Machine-learning estimates for possibly hypothetical materials (not first-principles results).

ML-HSE predicts that monoclinic CaV2CuAs2O11 (Pm) has an electronic contribution to the dielectric constant of 3.91.
ML-HSE predicts that monoclinic Bi2InS4Cl (C2/m) has an electronic contribution to the dielectric constant of 8.3.
ML-r²SCAN predicts that Cs2CdV2O6Br2 (Cm) has an electronic contribution to the dielectric constant of 3.21.
ML-HSE gives Ba2ThTiO6 (P4/mmm) an electronic contribution to the dielectric constant of 4.52.
ML-r²SCAN gives monoclinic La2NiHfO6 (P21/c) an electronic part of the relative permittivity at the r²SCAN level of 4.81.
ML-HSE predicts that trigonal Gd4Dy6S5O10 (P-3m1) has an electronic contribution to the dielectric constant of 4.78.
ML-r²SCAN predicts that orthorhombic CsK3P4O12·4H2O (Imm2) has an electronic contribution to the dielectric constant of 2.20.
ML-r²SCAN predicts that Bi4Ti3Te12 (C2/m) has an electronic part of the relative permittivity at the r²SCAN level of 23.1.
ML-HSE gives GeSn2S6 (C2/c) an electronic contribution to the dielectric constant of 5.26.
ML-r2SCAN+U and HSE06 predicts that hexagonal KSnF3 (P63/mmc) has an electronic contribution to the dielectric constant of 2.61.
ML-HSE predicts that RbScW2O8 (C2/c) has an electronic contribution to the dielectric constant of 3.86.
ML-HSE predicts that rhombohedral Ca3Sr2O2N2 (R-3m) has an electronic contribution to the dielectric constant of 4.41.
ML-HSE predicts that triclinic Ca2AgF6 (P-1) has an electronic contribution to the dielectric constant of 2.54.
ML-r²SCAN gives monoclinic Mg2BeP3PtBr7 (C2/c) an electronic contribution to the dielectric constant of 4.19.
ML-HSE gives orthorhombic Sr2US4 (Pbam) an electronic contribution to the dielectric constant of 4.95.
ML-r²SCAN predicts that monoclinic Pr3Mg2GaS8 (P21/c) has an electronic part of the relative permittivity at the r²SCAN level of 6.26.
ML-r²SCAN gives cubic Mg3RuO4 (I-43m) an electronic contribution to the dielectric constant of 4.64.
ML-r²SCAN gives orthorhombic Al3LaO6 (Pnma) an electronic part of the relative permittivity at the r²SCAN level of 3.65.
ML-HSE gives hexagonal LiCoO2 (P63/mmc) an electronic contribution to the dielectric constant of 4.96.
ML-r2SCAN and r2SCAN+rVV10 gives orthorhombic LaSnSb3S7 (Cmm2) an electronic contribution to the dielectric constant of 9.6.
ML-HSE predicts that monoclinic C16H17NO (P21) has an electronic contribution to the dielectric constant of 2.78.
ML-r²SCAN gives rhombohedral YGaO3 (R-3) an electronic part of the relative permittivity at the r²SCAN level of 4.00.
ML-HSE predicts that tetragonal Ag2CdO4 (I41/amd) has an electronic contribution to the dielectric constant of 5.67.
ML-r²SCAN predicts that CdAl2SiP4 (I-42m) has an electronic contribution to the dielectric constant of 8.4.
ML-HSE gives orthorhombic ordered Hg0.25Zn0.75Te (Pmn21) an electronic contribution to the dielectric constant of 7.96.
ML-HSE gives BaNi(CO3)2 (R-3m) an electronic contribution to the dielectric constant of 2.95.
ML-PBEsol, on the structure from r2SCAN+rVV10 gives rhombohedral DyBiSe3 (R3m) an electronic contribution to the dielectric constant of 11.3.
ML-r2SCAN and r2SCAN+rVV10 predicts that monoclinic TbSn2GeAsS7 (P21) has an electronic contribution to the dielectric constant of 7.76.
ML-HSE gives monoclinic HfF4·3H2O (P21/c) an electronic contribution to the dielectric constant of 2.20.
ML-r²SCAN predicts that triclinic La2AlO4 (P-1) has an electronic part of the relative permittivity at the r²SCAN level of 5.44.
ML-HSE predicts that monoclinic Cu2SiS4 (P21/c) has an electronic contribution to the dielectric constant of 6.08.
ML-r2SCAN0 gives tetragonal Ca2GeO4 (I4/mmm) an electronic contribution to the dielectric constant of 3.35.